Surrogate-model predictions

BaS3(100) (P-421m)/CdAs2(100) (I4122) by ML-r²SCAN+rVV10 → ideal work of separation 0.8 J/m²
LaPt2(100) (Fd-3m)/Os(10-10) (P63/mmc) by ML-r²SCAN+rVV10 → ideal work of separation 3.8 J/m²
P63/mmc Ti2GaN(0001) on P-3m1 ThCu2P2(0001) by ML-r²SCAN+rVV10 (remark: this method failed a lab check: work of separation) → ideal work of separation 3.3 J/m²
CaO2H2(0001) (P-3m1)/GdVO4(100) (I41/amd) by ML-r²SCAN+rVV10 → ideal work of separation 0.5 J/m²
NbAs2(001) (C2/m)/TlBr(110) (Pm-3m) by ML-r²SCAN+rVV10 (remark: this method failed a lab check: work of separation) → ideal work of separation 1.1 J/m²
Ge2Sb2Te5(0001) (P-3m1)/Ba2ZnBi2(110) (Ibam) by ML-r²SCAN+rVV10 → ideal work of separation 0.5 J/m²
PtAs2(110) (Pa-3)/CaSnO3(01-12) (R-3) by ML-r²SCAN+rVV10 → ideal work of separation 0.9 J/m²
ZnSb2O6(100) (P42/mnm)/CaO(100) (Fm-3m) by ML-r²SCAN+rVV10 → ideal work of separation 0.8 J/m²